Approximate values from a learned model for possibly hypothetical materials.

At the ML-r2SCAN+rVV10 level, the zircon GdVO4(110)/cubic LaP(100) interface, lattice match 2 (remark: this method failed a lab check) shows a W_sep of 0.71 J m-2.
According to ML-r2SCAN+rVV10 with HSE06 band edges, the palmierite-type Ba3V2O8(0001)/cubic Na2Se(111) heterojunction, lattice match 2 has a valence band discontinuity ΔE_v (positive if higher in Ba3V2O8) of -2.23 eV.
According to ML-DFT (r2SCAN), Y2Al22TePdPt2 (C2/m) has an intraband plasma frequency of 4.01 eV.
According to ML-DFT (r2SCAN), hexagonal Ti2Co3Sn3 (P6_3/mmc) has a bulk resistivity at room temperature of 86 uOhm cm.
At the ML-r2SCAN with HSE06 band edges level, a ZrNi2Si2/ZnO(000-1) Schottky contact (remark: this method failed a lab check) shows a φ_Bn of -0.14 eV.
According to ML-hybrid DFT (HSE06), the monoclinic SrGeSe3(512) surface (C2/m) (from the bulk band edges) has an ionisation energy of 5.92 eV.
At the ML model of a dielectric-dependent hybrid + spin-orbit coupling level, β-Al1.25In0.5Ga0.25O3/β-Al0.75In0.25GaO3 on β-Al1.25In0.25Sc0.5O3(−201) (remark: this method failed a lab check) shows a valence band discontinuity ΔE_v (positive if higher in β-Al1.25In0.5Ga0.25O3) of 0.06 eV.
According to ML-HSE06, on the structure from r2SCAN+U, rhombohedral LaCo3(BO3)4 (R32) has a high-frequency relative permittivity of 4.31.